Estimates from a network trained on simulations for real and hypothetical materials:

We ran ML-HSE06 on an In atom occupying a Cd lattice site (In_Cd) in orthorhombic ordered Cd0.5Zn0.5O in Pmc21, orthorhombic (remark: further charges may be stable) and found that its trap depth Ec − Et (+/0) is 0.00 eV.
When a vanadium atom occupying a Ge lattice site in orthorhombic ordered GeSe0.5S0.5 in Pmc21, orthorhombic is calculated with ML-HSE06 (remark: further charges may be stable), the trap depth Ec − Et (+/0) is 1.28 eV.